Machine-learning estimates for real and hypothetical materials (not simulated directly).

We ran ML-DFT (r2SCAN) on CaMoN3 [R3c] and found that its ε_ion is 19.2.